Machine-learning estimates, not calculations

crystal & method & remark & interfacial work of separation [J/m2] \\
\hline
SnSe (100) (Pnma) covered by SmSI (0001) & ML-estimated r2SCAN+rVV10 & - & 0.23 \\
Pd (100) covered by NbAs2 (20-1) & ML-estimated r2SCAN+rVV10 & - & 3.39 \\
NaF (100) covered by Rh (111) & ML-estimated r2SCAN+rVV10 & this method failed a lab check: work of separation & 0.41 \\
Fm-3m BaSe(100) on Pnnm CaCl2(100) & ML-estimated r2SCAN+rVV10 & - & 0.22 \\
P-6m2 TaN(11-20) on Pmmn RuB2(100) & ML-estimated r2SCAN+rVV10 & - & 3.46 \\
Hf5Si3 (10-11) covered by TaTe2 (20-1) & ML-estimated r2SCAN+rVV10 & - & 1.6 \\
NiAl(110) on Sr-ended SrHfO3(010) (orthorhombic perovskite structure) & ML-estimated r2SCAN+rVV10 & this method failed a lab check: a work of adhesion's change between two substrates & 1.09 \\
AlN (10-10) covered by Ni3B (010) & ML-estimated r2SCAN+rVV10 & this method failed a lab check: work of separation & 2.83 \\
TiRe (100) covered by Pm (0001) & ML-estimated r2SCAN+rVV10 & - & 3.77 \\
Cr3C2 (001) covered by Y3Ge5 (011) & ML-estimated r2SCAN+rVV10 & - & 3.1 \\
FePt (001) covered by Rh (110) & ML-estimated r2SCAN+rVV10 & - & 4.51 \\
Ba4As2O (110) covered by Bi4Se3 (0001) & ML-estimated r2SCAN+rVV10 & this method failed a lab check: work of separation & 0.47 \\
P42/mnm RuO2(100) on R-3m PtCoO2(0001) & ML-estimated r2SCAN+rVV10 & - & 3.51 \\
RbErS2 (10-11) covered by RbSmSe2 (10-14) & ML-estimated r2SCAN+rVV10 & - & 0.45 \\
ZrCoBi (110) covered by Al (100) & ML-estimated r2SCAN+rVV10 & this method failed a lab check: work of separation & 2.2 \\
Al4C3 (0001) covered by Ni5Ge3 (100) & ML-estimated r2SCAN+rVV10 & this method failed a lab check: work of separation & 2.03 \\
Li (110) in contact with tugarinovite-type WO2 (100) & ML-estimated r2SCAN+rVV10 & this method has passed no lab check, and failed one on pairs that react & 1.88 \\
FeGa3 (001) covered by Cu (100) & ML-estimated r2SCAN+rVV10 & this method failed a lab check: work of separation & 2.73 \\
RuAl (110) in contact with TaN-terminated TaN (11−21) (ε-TaN type) & ML-estimated r2SCAN+rVV10 & this method has passed no lab check, and failed one on pairs that react & 3.38 \\
KSnAs (10-10) covered by fcc Co (111) & ML-estimated r2SCAN+rVV10 & this method failed a lab check: work of separation & 1.36 \\
Cu2ZnSnS4 (100) covered by CoAsS (100) & ML-estimated r2SCAN+rVV10 & - & 1.03 \\
Cmcm ScSi(010) on Fm-3m K2Te(110) & ML-estimated r2SCAN+rVV10 & this method failed a lab check: work of separation & 0.58 \\
Cu (110) covered by TaGe2 (10-11) & ML-estimated r2SCAN+rVV10 & - & 2.95 \\
Ba2PbO4 (001) covered by VRh3 (100) & ML-estimated r2SCAN+rVV10 & this method failed a lab check: work of separation & 2.22 \\